Estimates for ideal, clean interfaces

{"compound": "monoclinic Ni3Sn4(100) grown on fcc Ag(110)", "method": "ML-r2SCAN+rVV10", "ideal work of separation [J m-2]": 2.26}
{"compound": "antiperovskite Ti3AlN(111) grown on trigonal Ag2F(10-10)", "method": "ML-r2SCAN+rVV10", "ideal work of separation [J m-2]": 3.54}